Machine-learning estimates, not calculations

Compound & Case & Method & Binding energy (positive if they attract) (between neutral defects) [eV] \\
\hline
diamond cubic silicon & defect pair of a hydrogen interstitial defect and lutetium at a substitutional site & estimated HSE & 1.79 \\